Output of a DFT surrogate for real and hypothetical materials (not calculations):

MnMg10O2N8H8 (P-1)
functional: ML-r2SCAN+rVV10
conduction-band effective mass: 0.71 m0

a-Bi₀.₂₇Se₀.₂₅Ge₀.₂₄Sb₀.₂₄
functional: ML-r2SCAN with HSE06's shift
remark: a learned potential made the glass; this method failed a lab check
predicted optical band gap (Tauc): 0.45 eV